ML-r²SCAN gives rhombohedral intermetallic Y₂Ru₃In (R-3m) a shear modulus of 44.3 GPa. ML-r²SCAN predicts that trigonal Ti₂Hf₂Al₄Si₂C₉ (P-3m1) has a shear modulus of 157 GPa. ML-r2SCAN+rVV10 predicts that trigonal potassium praseodymium zinc phosphide KPrZn₄P₄ (P-3m1) has a shear modulus of 39.0 GPa. ML-DFT-LDA predicts that monoclinic cesium hafnium palladium selenide Cs₃Hf₃Pd₃Se₄ (Pm) has a shear modulus of 17.2 GPa.